GeReTi2 (010) (No. 40) was studied in ML-DFT (PBEsol), where its specific surface energy equals 2.1 J/m2.

Within ML-r2SCAN meta-GGA, the (010) surface of NaHf3Cu4 (Cmmm) is found to have a specific surface energy of 0.7 J/m2.

Within ML-r2SCAN+rVV10, the (111) surface of Cs2PdBr6 (Fm-3m) is found to have a specific surface energy of 0.2 J/m2.

Ni5V4 (101) (No. 139) was studied in ML-r2SCAN meta-GGA, where its specific surface energy equals 2.7 J/m2.

Within ML-r2SCAN+rVV10, the (100) surface of As2SeS2 (Pnma) is found to have a specific surface energy of 0.2 J/m2.

Within ML-r2SCAN meta-GGA, AuIn3Pt3Zr7 (2-1-16) (No. 148) is found to have a specific surface energy of 1.6 J/m2.

BaBi2Cu2 (100) (No. 129) was studied in ML-r2SCAN+rVV10, where its specific surface energy equals 0.7 J/m2.

O3SbSr (100) (No. 221) was studied in ML-r2SCAN+rVV10, where its specific surface energy equals 0.5 J/m2.

The (20-21) surface of Ba3Ca3RhPd2 (P-62m) was studied in ML-r2SCAN meta-GGA, where its specific surface energy equals 0.5 J/m2.

Within ML-r2SCAN meta-GGA, the (001) surface of FeAlRh2O6 (Pmma) is found to have a specific surface energy of 1.5 J/m2.

Within ML-r2SCAN meta-GGA, MoPd2 (031) (No. 59) is found to have a specific surface energy of 2.1 J/m2.

NSnTi (111) (No. 70) was studied in ML-r2SCAN meta-GGA, where its specific surface energy equals 0.7 J/m2.